Properties predicted by machine learning for possibly hypothetical materials:

[ML-r2SCAN] BaSi6 on top of Si(111), with N segregated at the interface: interface energy = -0.6 J/m²
[ML-r2SCAN] ZrMo2 on top of AlGaAs2(001): interface energy = 0.2 J/m²
[ML-r2SCAN] Pd on top of BP(110): interface energy = -0.4 J/m²
[ML-r2SCAN] ScAs on top of Si(110), with Se segregated at the interface: interface energy = 0.8 J/m²
[ML-r2SCAN] VFe on 4H-SiC(0001): interface energy = 2.9 J/m²
[ML-r2SCAN] WC on top of InAlP2(110): interface energy = 2.4 J/m²
[ML-r2SCAN] BeCu on InAlP2(110): interface energy = 1.2 J/m²
[ML-r2SCAN] Ti3AlC2 on top of Si(111): interface energy = -1.0 J/m²